ML-r²SCAN gives a neutral titanium-site vacancy in tetragonal Ti3Si (I-4) (titanium chemical potential at its upper limit) a formation enthalpy of 2.66 eV.
ML-r²SCAN gives a neutral Si vacancy in PtSnSi (P4/nmm) (Si-rich) a formation enthalpy of 0.12 eV.
ML-r²SCAN gives a neutral sulfur-site vacancy in orthorhombic Ba3SiS5 (Pnma) (sulfur chemical potential at its upper limit) a formation enthalpy of 3.22 eV.
ML-r²SCAN gives a neutral Ge vacancy in CdGe4Te4Se (P3m1) (Ge-rich) a formation enthalpy of 0.40 eV.
ML-r²SCAN predicts that a neutral boron-site vacancy in monoclinic Ni3Co2B2 (C2/c) (boron chemical potential at its upper limit) has a formation enthalpy of 1.40 eV.
ML-r²SCAN gives a neutral Ru vacancy in Cr3Ru8Sn5 (Cm) (Ru-rich) a formation enthalpy of 0.33 eV.
ML-r²SCAN gives a neutral rhodium-site vacancy in CsCl-type BeRh (rhodium chemical potential at its upper limit) a formation enthalpy of 2.22 eV.
ML-r²SCAN predicts that a neutral oxygen-site vacancy in monoclinic TiSmO3Cl (C2/m) (oxygen chemical potential at its upper limit) has a formation enthalpy of 5.91 eV.
ML-r2SCAN+rVV10 gives a neutral sulfur-site vacancy in triclinic TiRb2Se2S (P-1) (sulfur chemical potential at its upper limit) a formation enthalpy of 4.22 eV.
ML-r²SCAN predicts that a neutral copper-site vacancy in orthorhombic NiCu2O3 (Immm) (copper chemical potential at its upper limit) has a formation enthalpy of 1.55 eV.
ML-r²SCAN predicts that a neutral sulfur-site vacancy in rhombohedral Rh4MgCu2S8 (R-3m) (sulfur chemical potential at its upper limit) has a formation enthalpy of 2.56 eV.
ML-r2SCAN+U gives a neutral Tl vacancy in TlCr(SO4)2 (P-3) (Tl-rich) a formation enthalpy of 3.22 eV.